monolayer PtSe2 on Ti(0001) was studied in ML-r2SCAN+rVV10 with HSE06 band edges (remark: this method failed a lab check), where its barrier height ΦBn equals 1.52 eV. the MoTe2 monolayer/Sb(01-12) interface was studied in ML-r2SCAN+rVV10 with HSE06 band edges (remark: this method failed a lab check), where its barrier height ΦBn equals 0.53 eV. Within ML-r2SCAN+rVV10 with HSE06 band edges, the WSi2N4 monolayer/Ru(10-11) interface (remark: this method failed a lab check) is found to have a barrier height ΦBn of 0.61 eV. Within ML-r2SCAN+rVV10 with HSE06 band edges, the PbI2 monolayer/1T-TaSe2 interface (remark: this method failed a lab check) is found to have a barrier height ΦBn of 0.73 eV. Within ML-r2SCAN+rVV10 with HSE06 band edges, the PtS2 monolayer/Pt3Sn(111) interface (remark: this method failed a lab check) is found to have a barrier height ΦBn of 1.05 eV. monolayer BiOBr on IrTe2 was studied in ML-r2SCAN+rVV10 with HSE06 band edges (remark: this method failed a lab check), where its barrier height ΦBn equals 0.17 eV. Within ML-r2SCAN+rVV10 with HSE06 band edges, monolayer ZrS3 on Ag(111) (remark: this method failed a lab check) is found to have a barrier height ΦBn of 0.04 eV. monolayer WSSe (Se side down) on TiN(100) was studied in ML-r2SCAN+rVV10 with HSE06 band edges (remark: this method failed a lab check), where its barrier height ΦBn equals 0.27 eV. Within ML-r2SCAN+rVV10 with HSE06 band edges, the WSi2N4 monolayer/TiC(100) interface (remark: this method failed a lab check) is found to have a barrier height ΦBn of 1.39 eV. Within ML-r2SCAN+rVV10 with HSE06 band edges, the SnS monolayer/VN(100) interface (remark: this method failed a lab check) is found to have a barrier height ΦBn of 0.60 eV. Within ML-r2SCAN+rVV10 with HSE06 band edges, the ZrS3 monolayer/Ru(10-11) interface (remark: this method failed a lab check) is found to have a barrier height ΦBn of 0.12 eV. monolayer GeS on Pb(100) was studied in ML-r2SCAN+rVV10 with HSE06 band edges (remark: this method failed a lab check), where its barrier height ΦBn equals 0.88 eV.